ML-r2SCAN+rVV10 with HSE06 band edges gives tetragonal W2B(211) on a cubic CaO(100) substrate (remark: this method failed a lab check) an n-SBH of 1.97 eV. ML-r²SCAN predicts that FeRhO3 (R3c) has a shear modulus of elasticity of 87 GPa.